Estimated by a model fitted to DFT

* theta-Al2O3, Se_O substitution next to substitutional silicon on the aluminum sublattice: estimated HSE06 (remark: shallow levels aren't counted) thermodynamic charge transition level (+1/-1) from the valence band 5.85 eV
* wurtzite GaN, interstitial Fe directly beside substitutional Nb on the Ga site: ML-HSE06 (remark: shallow levels aren't counted) ε(+4/+3) referenced to the valence band edge 0.16 eV
* InGaZnO4 [P2/m], nearest-neighbor pair of a W_Ga substitution and a N atom occupying an O site, an ordered alloy: ML-HSE06 (remark: shallow levels aren't counted) +7/+2 level, VBM-referenced 0.35 eV
* diamond cubic Si, complex of an Ag atom occupying a Si site and Mg at a Si site: estimated HSE06 (remark: shallow levels aren't counted) +1/0 level relative to the VBM 0.14 eV